Estimated by a model fitted to DFT

InGaZnO4 (P2/m), diffusing Co interstitials with charge +1, ordered crystalline; estimated r2SCAN; migration barrier: 0.5 eV
SiC (P63mc), As migration by the vacancy mechanism, 4H, on Si's site, paired with a vacancy of Si, charge -1; ML-r2SCAN; rate-limiting migration barrier: 3.85 eV
GaP, C_P + V_P complex, q = 0, zinc-blende; ML-estimated r2SCAN; migration barrier: 2.62 eV
ZnO, Zr_Zn with a neighbouring V_Zn carrying total charge 0, wurtzite; ML-estimated r2SCAN; long-range migration barrier: 1.45 eV
ZnSe (F-43m), As migration by the interstitial mechanism, zinc-blende, charge +1; ML-r2SCAN; migration barrier: 0.6 eV
Al2O3 (C2/m), Co_int carrying total charge +2, θ-phase; surrogate r2SCAN; energy barrier for diffusion (excluding formation): 0.54 eV
C (Fd-3m), vanadium migration by the interstitial mechanism, diamond-cubic, charge -1; surrogate r²SCAN; migration barrier: 3.12 eV
Cu2O (Pn-3m), +1 state of Pd interstitial, cuprite; surrogate r2SCAN; migration barrier: 0.57 eV
GaN (P63mc), Cl migration by the vacancy mechanism, wurtzite, on N's site, paired with a vacancy of N, charge +3; estimated HSE06; rate-limiting migration barrier: 3.97 eV
Y3Al5O12, Ge_i in charge state +2, garnet; surrogate r2SCAN; activation energy for migration: 0.81 eV
GaAs (F-43m), Hf migration by the interstitial mechanism, zinc-blende, charge +2; estimated HSE06; activation energy for migration: 1.77 eV
NiSi, Sc_Si–V_Si pair, orthorhombic; estimated r2SCAN; activation energy for migration: 1.91 eV
tetragonal zirconium oxide (#137), interstitial vanadium diffusion, q = +2; ML-estimated DFT-HSE06; migration barrier: 2.42 eV
zinc-blende CdTe, Re substituting Cd and migrating via a Cd vacancy [+1]; ML-HSE06; activation energy for migration: 1.86 eV
Al, Be(Al) diffusing via V(Al), fcc; ML-predicted r2SCAN; migration enthalpy: 0.97 eV
HfO2 (P21/c), interstitial W diffusion, monoclinic, charge +6; ML-predicted r2SCAN; migration enthalpy: 2.43 eV